# ML estimates (not first-principles results)

* P63mc BeO(11-20) on I-42m Ag2ZnSnS4(110), fit 2: ML-r²SCAN+rVV10 with HSE06 band edges band offset VBM(film) − VBM(substrate) -2.70 eV
* P63/mmc Sc2O2S(0001) on Fd-3m Si(110): ML-r²SCAN+rVV10 with HSE06 band edges band offset VBM(film) − VBM(substrate) -1.82 eV
* hexagonal WS2(0001)/loellingite FeAs2(101) junction: ML-r²SCAN+rVV10 with HSE06 band edges band offset VBM(film) − VBM(substrate) -0.11 eV
* trigonal Mg3Sb2(10-11)/tetragonal BaS3(001) junction: ML-r²SCAN+rVV10 with HSE06 band edges band offset VBM(film) − VBM(substrate) 2.05 eV
* P-3m1 CaMg2As2(10-11) on Fd-3m Ge(100), fit 2: ML-r²SCAN+rVV10 with HSE06 band edges band offset VBM(film) − VBM(substrate) -0.79 eV
* Pm-3m BaZrO3(110) on Pca21 ZrO2(210): ML-r²SCAN+rVV10 with HSE06 band edges band offset VBM(film) − VBM(substrate) 0.15 eV
* P-4m2 AlGaAs2(001) [zincblende (100)] on C2/c BiVO4(010): ML-r²SCAN+rVV10 with HSE06 band edges band offset VBM(film) − VBM(substrate) 2.61 eV
* triclinic Bi4O7(010)/orthorhombic inverse perovskite Sr3SiO(100) junction: ML-r²SCAN+rVV10 with HSE06 band edges band offset VBM(film) − VBM(substrate) -1.88 eV
* cubic Ar(100)/low-BaSi2O5(100) junction: ML-r²SCAN+rVV10 with HSE06 band edges band offset VBM(film) − VBM(substrate) -4.93 eV
* rhombohedral RbErS2(10-14)/monoclinic Cu2GeSe3(010) junction: ML-r²SCAN+rVV10 with HSE06 band edges (remark: 4f levels left out) band offset VBM(film) − VBM(substrate) -1.20 eV
* orthorhombic SnWO4(010)/rhombohedral Ga7Te10(01-12) junction: ML-r²SCAN+rVV10 with HSE06 band edges band offset VBM(film) − VBM(substrate) -0.80 eV
* tetragonal KAgO(110)/cubic LiBr(100) junction: ML-r²SCAN+rVV10 with HSE06 band edges band offset VBM(film) − VBM(substrate) 1.23 eV
* sillenite-type Bi12SiO20(110)/orthorhombic perovskite BaTiO3(010) junction: ML-r²SCAN+rVV10 with HSE06 band edges band offset VBM(film) − VBM(substrate) 0.55 eV
* rhombohedral GeSb2Te4(0001)/monoclinic PbTi3O7(100) junction: ML-r²SCAN+rVV10 with HSE06 band edges band offset VBM(film) − VBM(substrate) 1.30 eV
* cubic ZnTe(100)/cubic AlAs(110) junction: ML-r²SCAN+rVV10 with HSE06 band edges band offset VBM(film) − VBM(substrate) 0.42 eV
* cubic ZnGa2O4(111)/rhombohedral Ba3Nb2O8(0001) junction: ML-r²SCAN+rVV10 with HSE06 band edges band offset VBM(film) − VBM(substrate) 1.29 eV
* orthorhombic Sr2Ta2O7(010)/cubic K2PtCl6(110) junction: ML-r²SCAN+rVV10 with HSE06 band edges band offset VBM(film) − VBM(substrate) 0.74 eV
* orthorhombic Gd3NbO7(100)/tetragonal CuInS2(110) junction: ML-r²SCAN+rVV10 with HSE06 band edges (remark: 4f levels left out) band offset VBM(film) − VBM(substrate) -2.47 eV
* half-Heusler HoNiSb(110)/tetragonal BiOF(001) junction: ML-r²SCAN+rVV10 with HSE06 band edges (remark: 4f levels left out) band offset VBM(film) − VBM(substrate) 3.92 eV
* hexagonal LaSeF(10-10)/tetragonal SmSF(001) junction: ML-r²SCAN+rVV10 with HSE06 band edges (remark: 4f levels left out) band offset VBM(film) − VBM(substrate) 0.66 eV
* Cmce P(010) on P42/mnm MgSb2O6(100): ML-r²SCAN+rVV10 with HSE06 band edges band offset VBM(film) − VBM(substrate) 3.53 eV
* I4mm Pb2ZrTiO6(100) [perovskite (110)] on I41/amd TiO2(112): ML-r²SCAN+rVV10 with HSE06 band edges band offset VBM(film) − VBM(substrate) 0.71 eV
* cubic CuCl(110)/hexagonal CaAgAs(10-10) junction: ML-r²SCAN+rVV10 with HSE06 band edges band offset VBM(film) − VBM(substrate) -1.58 eV
* orthorhombic SiSe2(100)/hexagonal WS2(0001) junction: ML-r²SCAN+rVV10 with HSE06 band edges band offset VBM(film) − VBM(substrate) -0.86 eV